# Values estimated by a neural network for materials that may not exist (not calculations)

Si0.8Mg0.12Al0.08O1.84 glass by ML-r2SCAN (remark: a learned potential made the glass) → static relative permittivity 4.62
amorphous Al67In33 oxide by ML-r2SCAN (remark: a learned potential made the glass) → static relative permittivity 10.9
silicon lanthanum boron zirconium oxynitride glass (La/(Si+La+B+Zr) = 0.31, B/(Si+La+B+Zr) = 0.22, Zr/(Si+La+B+Zr) = 0.07, N/(N+O) = 0.65) by ML-r2SCAN (remark: a learned potential made the glass) → static relative permittivity 15.7
amorphous B61Cu20Ta19 oxide by ML-r2SCAN (remark: a learned potential made the glass) → static relative permittivity 7.7
In0.57Al0.23Hf0.2O1.6 glass by ML-r2SCAN (remark: a learned potential made the glass) → static relative permittivity 15.3
amorphous As72Si28 oxide by ML-r2SCAN (remark: a learned potential made the glass) → static relative permittivity 6.72
amorphous Si78Mg22 oxynitride with 81% N by ML-r2SCAN (remark: a learned potential made the glass) → static relative permittivity 9.0
Ta0.3Hf0.27Ti0.26La0.17O2.065 glass by ML-r2SCAN (remark: a learned potential made the glass) → static relative permittivity 21.8